non-crystalline Si-B-O-N (cation ratio Si:B = 87:13, N/(N+O) = 0.8) was studied in ML-r2SCAN+rVV10 (remark: a learned potential made the glass), where its density equals 2.9 g/cm³.
Within ML-r2SCAN+rVV10, non-crystalline HfTiZnSnOx (Hf:Ti:Zn:Sn = 39:36:17:8) (remark: a learned potential made the glass) is found to have a density of 6.8 g/cm³.
non-crystalline AlSiNaOx (Al:Si:Na = 41:34:25) was studied in ML-r2SCAN+rVV10 (remark: a learned potential made the glass), where its density equals 2.5 g/cm³.
amorphous Si60Al40 oxynitride with 39% N was studied in ML-r2SCAN+rVV10 (remark: a learned potential made the glass), where its density equals 2.9 g/cm³.
non-crystalline As–P–Te–Se (8 at.% As, 15 at.% P, 31 at.% Te and 46 at.% Se) was studied in ML-r2SCAN+rVV10 (remark: a learned potential made the glass), where its density equals 4.6 g/cm³.
non-crystalline HfSiTiLaOx (Hf:Si:Ti:La = 36:30:22:12) was studied in ML-r2SCAN+rVV10 (remark: a learned potential made the glass), where its density equals 5.7 g/cm³.
Within ML-r2SCAN+rVV10, non-crystalline ZrTiLaOx (Zr:Ti:La = 57:27:16) (remark: a learned potential made the glass) is found to have a density of 5.3 g/cm³.
Within ML-r2SCAN+rVV10, non-crystalline Si-Al-O-N (cation ratio Si:Al = 71:29, N/(N+O) = 0.39) (remark: a learned potential made the glass) is found to have a density of 2.8 g/cm³.
Within ML-r2SCAN+rVV10, amorphous Ta68B25Ti7 oxide (remark: a learned potential made the glass) is found to have a density of 6.2 g/cm³.
Within ML-r2SCAN+rVV10, non-crystalline Ga–Sb–Se (16 at.% Ga, 41 at.% Sb and 43 at.% Se) (remark: a learned potential made the glass) is found to have a density of 5.4 g/cm³.
non-crystalline Ge–Te–Se (33 at.% Ge, 52 at.% Te and 15 at.% Se) was studied in ML-r2SCAN+rVV10 (remark: a learned potential made the glass), where its density equals 5.2 g/cm³.
Within ML-r2SCAN+rVV10, amorphous Sb15Ge10Se75 (remark: a learned potential made the glass) is found to have a density of 4.6 g/cm³.
amorphous Ta71B29 oxide was studied in ML-r2SCAN+rVV10 (remark: a learned potential made the glass), where its density equals 6.3 g/cm³.
non-crystalline HfTiAlOx (Hf:Ti:Al = 75:18:7) was studied in ML-r2SCAN+rVV10 (remark: a learned potential made the glass), where its density equals 8.3 g/cm³.
Within ML-r2SCAN+rVV10, amorphous Ge29Zr15Te56 (remark: a learned potential made the glass) is found to have a density of 5.4 g/cm³.
non-crystalline tin silicon zinc oxide (Si/(Sn+Si+Zn) = 0.12, Zn/(Sn+Si+Zn) = 0.11) was studied in ML-r2SCAN+rVV10 (remark: a learned potential made the glass), where its density equals 6.0 g/cm³.
Within ML-r2SCAN+rVV10, amorphous Hf41Zn34In22Ge3 oxide (remark: a learned potential made the glass) is found to have a density of 7.7 g/cm³.
amorphous La50Nb31Ti19 oxide was studied in ML-r2SCAN+rVV10 (remark: a learned potential made the glass), where its density equals 5.4 g/cm³.
non-crystalline InGaZnHfOx (In:Ga:Zn:Hf = 60:20:12:8) was studied in ML-r2SCAN+rVV10 (remark: a learned potential made the glass), where its density equals 6.7 g/cm³.
Within ML-r2SCAN+rVV10, amorphous B52Lu48 oxide (remark: a learned potential made the glass) is found to have a density of 6.2 g/cm³.
a-Zr–Ca–Ta–Ti (37 at.% Zr, 24 at.% Ca, 22 at.% Ta and 17 at.% Ti) was studied in ML-r²SCAN (remark: a learned potential made the glass), where its density equals 6.0 g/cm³.
Within ML-r2SCAN+rVV10, non-crystalline Si-Ge-O-N (cation ratio Si:Ge = 89:11, N/(N+O) = 0.2) (remark: a learned potential made the glass) is found to have a density of 2.6 g/cm³.
Within ML-r2SCAN+rVV10, non-crystalline YNbHfZrOx (Y:Nb:Hf:Zr = 33:29:24:14) (remark: a learned potential made the glass) is found to have a density of 6.2 g/cm³.
amorphous Zr45La42Hf13 oxide was studied in ML-r2SCAN+rVV10 (remark: a learned potential made the glass), where its density equals 6.3 g/cm³.
Within ML-r2SCAN+rVV10, amorphous Hf43Sc26Zr21Ti10 oxide (remark: a learned potential made the glass) is found to have a density of 6.8 g/cm³.
Within ML-r²SCAN, non-crystalline Mo–Si–N (78 at.% Mo, 14 at.% Si and 8 at.% N) (remark: a learned potential made the glass) is found to have a density of 9.0 g/cm³.
amorphous Si35N28Cu37 was studied in ML-r²SCAN (remark: a learned potential made the glass), where its density equals 4.8 g/cm³.
Within ML-r2SCAN+rVV10, amorphous Ta74Sr21Al5 oxide (remark: a learned potential made the glass) is found to have a density of 7.0 g/cm³.
Within ML-r2SCAN+rVV10, amorphous La46Si44Ca10 oxide (remark: a learned potential made the glass) is found to have a density of 4.6 g/cm³.
Within ML-r2SCAN+rVV10, non-crystalline Al-Y-Hf-O-N (cation ratio Al:Y:Hf = 49:35:16, N/(N+O) = 0.3) (remark: a learned potential made the glass) is found to have a density of 5.1 g/cm³.
Within ML-r2SCAN+rVV10, non-crystalline zirconium zinc oxide (Zn/(Zr+Zn) = 0.17) (remark: a learned potential made the glass) is found to have a density of 5.5 g/cm³.
non-crystalline As–Te–Se (4 at.% As, 58 at.% Te and 38 at.% Se) was studied in ML-r2SCAN+rVV10 (remark: a learned potential made the glass), where its density equals 5.3 g/cm³.